Neural-network predictions for real and hypothetical materials (not calculations)

crystal	functional	remark	work of interfacial separation [J/m2]
rhombohedral RbTmS2(0001) covered by cubic CaF2(111), lattice match 2	ML-r2SCAN+rVV10	this method failed a lab check	0.14
tetragonal CaHI(001) covered by rhombohedral LaAlO3(10-14)	ML-r2SCAN+rVV10	this method failed a lab check	0.31
R-3m KPrO2(0001) on P6/mmm YbSi2(11-20)	ML-r2SCAN+rVV10	this method failed a lab check	0.29
rhombohedral AlF3(10-14) covered by orthorhombic LaInO3(001)	ML-r2SCAN+rVV10	this method failed a lab check	1.93
Ibam Ti6Ge5(010) on P63mc AlN(0001)A, fit 2	ML-r2SCAN+rVV10	this method failed a lab check	3.16
tetragonal BaHCl(001) covered by hexagonal Hf(0001)	ML-r2SCAN+rVV10	this method failed a lab check	0.80
C2/m Sc2Si2O7(110) on Fm-3m SmS(100)	ML-r2SCAN+rVV10	this method failed a lab check	1.03
I4/mmm CaO2(001) on Fd-3m Ge(111)	ML-r2SCAN+rVV10	this method failed a lab check	2.12
orthorhombic Cu3Al(001) covered by tetragonal TaRu(110)	ML-r2SCAN+rVV10	this method failed a lab check	4.01
P-6m2 TaN(11-20) on P-6m2 MoP(10-11)	ML-r2SCAN+rVV10	this method failed a lab check	4.02
rhombohedral NaInSe2(10-14) covered by cubic YP(100)	ML-r2SCAN+rVV10	this method failed a lab check	0.79
hexagonal AuSn(0001) covered by cubic GaAs(110)	ML-r2SCAN+rVV10	this method failed a lab check	1.17
trigonal BaMg2Sb2(0001) covered by cubic SrPd2(100)	ML-r2SCAN+rVV10	this method failed a lab check	1.68
cubic C(111) covered by cubic Mg2Si(110)	ML-r2SCAN+rVV10	this method failed a lab check	3.75
P63/mmc Sc2O2S(0001) on R-3m MgB9N(0001)	ML-r2SCAN+rVV10	this method failed a lab check	1.35
rhombohedral CaSnO3(01-12) covered by trigonal BaMg2Sb2(0001), lattice match 4	ML-r2SCAN+rVV10	this method failed a lab check	1.27
trigonal BaMg2Bi2(10-11) covered by cubic CaF2(110)	ML-r2SCAN+rVV10	this method failed a lab check	0.65
I4/mmm Ba4As2O(001) on P63mc GaN(11-20)	ML-r2SCAN+rVV10	this method failed a lab check	1.08
cubic BN(100) covered by orthorhombic MoO3(100)	ML-r2SCAN+rVV10	this method failed a lab check	1.67
hexagonal MoSe2(0001) covered by tetragonal BaNb4O6(001)	ML-r2SCAN+rVV10	this method failed a lab check	0.75
6H SiC(0001)B covered by cubic MgAl2O4(111)	ML-r2SCAN+rVV10	this method failed a lab check	4.01
orthorhombic CoGe(100) covered by cubic LaS(100)	ML-r2SCAN+rVV10	this method failed a lab check	2.18
monoclinic TaSb2(20-1) covered by hexagonal Ti(0001)	ML-r2SCAN+rVV10	this method failed a lab check	3.14
trigonal HfTe2(0001) covered by cubic TmTl(110)	ML-r2SCAN+rVV10	this method failed a lab check	0.87